Predictions of a model fitted to DFT for possibly hypothetical materials (not simulated directly).

At the ML model of the study of a defect (r2SCAN, against HSE06's band edges) level, the Mnᵢ defect in ordered In₀.₅Al₀.₅P (P4̄m2) (remark: further charges may be stable) shows a defect formation enthalpy at mid-gap E_F under the growth conditions most favourable to the defect of 1.9 eV.

According to ML-r2SCAN with HSE06 band edges, F on O's site in Pb4Zr3TiO12 (P1) (in the growth that favours it most) (remark: further charges may be stable) has a defect formation energy at mid-gap of -0.1 eV.

According to an ML model of the study of a defect (r2SCAN, against HSE06's band edges), interstitial Li in Sn3GeO8 (Immm) (remark: further charges may be stable) has a defect formation enthalpy at mid-gap E_F under the growth conditions most favourable to the defect of -0.6 eV.

According to ML-r2SCAN with HSE06 band edges, the Hf_{O} defect in YZnPO (R3̄m) (defect formation energy minimized over growth conditions) (remark: further charges may be stable) has a defect formation energy at mid-gap of 5.1 eV.